Formula  Space group  Method  ε2^inter(2 eV)
YScAg4  P4/mmm  ML-DFT-r2SCAN  17.4
YSc3GaIr2  R-3m  ML-DFT-r2SCAN  13.9
PdIrTiSe4  Cm  ML-DFT-r2SCAN  13.8
Sn6V7  R-3m  ML-DFT-r2SCAN  20.6
ZnSi  I4mm  ML-DFT-r2SCAN  26.5
Ga4Au5  P4/mmm  ML-DFT-r2SCAN  21.3
ScHfGe4  Amm2  ML-DFT-r2SCAN  23.6
Ra3NdHf3Se10  P2/m  ML-r2SCAN+rVV10  1.36
Ti3MnCu12  P4/mmm  ML-DFT-r2SCAN  21.0
LaZn12  I4/mmm  ML-DFT-r2SCAN  40.4
Ba3O2Al4  C2/m  ML-DFT-r2SCAN  10.4
Y2Cu4Ga3Ni  P-4m2  ML-DFT-r2SCAN  10.4
Ca9Y6Ta3V2N5  Pm-3m  ML-DFT-r2SCAN  12.2
TiCrMnIr  F-43m  ML-DFT-r2SCAN  32.8
Mg4Sb3Pd5Pb2Au24  R3m  ML-DFT-r2SCAN  17.8
Pd2AgBi  P4/mmm  ML-DFT-r2SCAN  21.9
La2Rh2Ge  C2/c  ML-DFT-r2SCAN  20.6
DyCa2Au2  I4/mmm  ML-DFT-r2SCAN  11.5
BTa5S8  C2/m  ML-DFT-r2SCAN  11.1
SmNiSi  P4/nmm  ML-DFT-r2SCAN  12.7
CaAgSn  Imm2  ML-DFT-r2SCAN  25.7
Y5Rh2Ag2  Cmce  ML-DFT-r2SCAN  15.6
Mg6CuAu5  C2/m  ML-DFT-r2SCAN  14.1
Ti2RhPt  P4/mmm  ML-DFT-r2SCAN  25.8
TiZnMnFe  P4mm  ML-DFT-r2SCAN  22.3
MgTaN2  I41/amd  ML-DFT-r2SCAN  2.25
Ca2Zn5  Ibam  ML-DFT-r2SCAN  14.2
LaPtTaO  P4/nmm  ML-DFT-r2SCAN  10.7
BaLaPd2Ga2  P-3m1  ML-DFT-r2SCAN  9.2
Tm2AuP3  Pnma  ML-DFT-r2SCAN  15.5
Ti6Mn2Co4Sn3Pt3Au2  P-3m1  ML-DFT-r2SCAN  23.6
Si3AsPd4Rh4  P4/nmm  ML-DFT-r2SCAN  22.7